Estimates from a network trained on simulations for real and hypothetical materials:

Formula; Symmetry; Functional; High-frequency relative permittivity
tetragonal La₂CeN₂Te₂; I4/mmm; ML-HSE; 9.8